At the ML-r2SCAN+rVV10 level, CuAu(101) on Li3PO4(110) (lithiophosphate structure) (remark: this method failed a lab check) shows a wetting angle θ of 130 degrees.

At the ML-r2SCAN+rVV10 and r2SCAN level, MgLiP in P63mc shows a wavenumber ν̃ of the most intense IR line of 323 cm^-1.

According to ML-r2SCAN+rVV10 shifted to the HSE06 gap, ScIrSe3 in R-3 has a RI at 589 nm of 4.28.

At the ML-DFT-r2SCAN level, Ir₄MgSc₂ in Cmmm shows an interband part of Im ε(ω) at a photon energy of 1.5 eV of 24.5.

At the ML-DFT-r2SCAN level, In₃LaNi₅ in Cmcm shows a real part of the dielectric function at 633 nm of -6.2.

At the ML-r2SCAN+rVV10 level, IrSn6Br3 in R-3c (at 300 K) shows a specific-heat-weighted anharmonic phonon linewidth in percent of frequency of 3.53.

At the ML-DFT-r2SCAN level, HfRu₂ in Pnma shows a longitudinal wave velocity of 5.06 km s⁻¹.

According to ML-DFT-r2SCAN, Fe₃Ge₈Mn in P4/mmm has a universal elastic anisotropy (AU) of 0.52.